crystal & theory & remark & hole barrier from the first layer into the second [eV] \\
\hline
junction between PbZr$_{0.25}$Sn$_{0.75}$O$_{3}$ and Ba$_{0.5}$Ca$_{0.5}$Zr$_{0.25}$Hf$_{0.75}$O$_{3}$, strained to NdAlO$_{3}$ (001) & an ML model of a dielectric-dependent hybrid + SOC & this method failed a lab check & 1.05 \\
SrSnO3/KTaO3 on SrZrO3(001) & an ML model of a dielectric-dependent hybrid + SOC & this method failed a lab check & -0.56 \\
junction between β-In$_{0.25}$Ga$_{1.75}$O$_{3}$ and β-Al$_{0.5}$In$_{0.5}$GaO$_{3}$, strained to β-Ga$_{2}$O$_{3}$ (010) & an ML model of a dielectric-dependent hybrid + SOC & this method failed a lab check & -0.24 \\
junction between KNbO$_{3}$ and AgTaO$_{3}$, strained to PbSnO$_{3}$ (001) & an ML model of a dielectric-dependent hybrid + SOC & this method failed a lab check & -0.26 \\